{"formula": "amorphous Ge44Sb30Te26", "xc": "ML-r2SCAN+rVV10", "remark": "a learned potential made the glass", "ρ [g/cm^3]": 5.7}
{"formula": "a-Ge3Si30Te61Se6", "xc": "ML-r2SCAN+rVV10", "remark": "a learned potential made the glass", "ρ [g/cm^3]": 4.4}
{"formula": "a-B0.76Si0.13Al0.11O0.626N0.626", "xc": "ML-r2SCAN+rVV10", "remark": "a learned potential made the glass", "ρ [g/cm^3]": 2.2}
{"formula": "amorphous 66.3HfO2·8.7Al2O3·17.4ZrO2·7.6TiO2", "xc": "ML-r2SCAN+rVV10", "remark": "a learned potential made the glass", "ρ [g/cm^3]": 7.7}
{"formula": "amorphous 37.9B2O3·41.4SiO2·20.7ZrO2", "xc": "ML-r2SCAN+rVV10", "remark": "a learned potential made the glass", "ρ [g/cm^3]": 2.5}
{"formula": "amorphous 56.6SiO2·22.8Lu2O3·15.2P2O5·5.5BaO", "xc": "ML-r2SCAN+rVV10", "remark": "a learned potential made the glass", "ρ [g/cm^3]": 4.6}
{"formula": "amorphous Hf44Ni32Nb24 oxide", "xc": "ML-r2SCAN+rVV10", "remark": "a learned potential made the glass", "ρ [g/cm^3]": 7.3}
{"formula": "Fe58Nb16B26 metallic glass", "xc": "ML-r2SCAN meta-GGA", "remark": "a learned potential made the glass", "ρ [g/cm^3]": 7.5}
{"formula": "amorphous 53TeO2·36GeO2·11ZnO", "xc": "ML-r2SCAN+rVV10", "remark": "a learned potential made the glass", "ρ [g/cm^3]": 5.1}
{"formula": "Zr72Nb16Li12 metallic glass", "xc": "ML-r2SCAN meta-GGA", "remark": "a learned potential made the glass", "ρ [g/cm^3]": 6.3}
{"formula": "amorphous 49.4BaO·17.6La2O3·32.9HfO2", "xc": "ML-r2SCAN+rVV10", "remark": "a learned potential made the glass", "ρ [g/cm^3]": 6.5}
{"formula": "amorphous S60La30Al10 oxide", "xc": "ML-r2SCAN+rVV10", "remark": "a learned potential made the glass", "ρ [g/cm^3]": 3.9}